crystal & theory & remark & n-type Schottky barrier height [eV] \\
\hline
Ni$_{2}$Si/AlGaN$_{2}$(000-1) stack & ML-r2SCAN with HSE06 band edges & this method failed a lab check & 1.82 \\
NiGa/CdS(0001) stack & ML-r2SCAN with HSE06 band edges & this method failed a lab check & 0.33 \\
V$_{2}$AlC/CdS(0001) stack & ML-r2SCAN with HSE06 band edges & this method failed a lab check & -0.18 \\
Tm/ZnO(0001) stack & ML-r2SCAN with HSE06 band edges & this method failed a lab check; 4f levels left out & 0.11 \\
YGa$_{6}$/AlGaN$_{2}$(000-1) stack & ML-r2SCAN with HSE06 band edges & this method failed a lab check & 1.82 \\
Sr$_{5}$Si$_{3}$/6H-SiC(0001) stack & ML-r2SCAN with HSE06 band edges & this method failed a lab check & 0.80 \\
Sr$_{5}$Si$_{3}$/Ge(111) stack & ML-r2SCAN with HSE06 band edges & this method failed a lab check & 0.61 \\
HfRh$_{3}$/CdSe(000-1) stack & ML-r2SCAN with HSE06 band edges & this method failed a lab check & 0.12 \\
Mo3S4 on CdZnTe2(001) & ML-r2SCAN with HSE06 band edges & this method failed a lab check & 0.88 \\
AuCu$_{3}$/BP(001) stack & ML-r2SCAN with HSE06 band edges & this method failed a lab check & 1.17 \\
CuAl$_{2}$/Ge(111) stack & ML-r2SCAN with HSE06 band edges & this method failed a lab check & 0.63 \\
Ta3Au on Ga2AsSb(110) & ML-r2SCAN with HSE06 band edges & this method failed a lab check & 0.08 \\